Learned estimates of DFT results for possibly hypothetical materials (not calculations)

[ML-r²SCAN] LaZnIn10Cu5 in I4/mmm: g(EF) = 0.33 per eV per atom
[ML-r²SCAN] Y9In3Te2 in P-3m1, No. 164: net magnetization = 0.20 μB/atom
[ML-r²SCAN] Ca5Os4Ga in P4/mmm, No. 123: interband contribution to ε2 at 2 eV = 10
[ML-r2SCAN+rVV10] Ba15Al3As6N7 in Cc, No. 9: estimated slope of the minimum direct gap vs. ln(V/V0) = 0.1 eV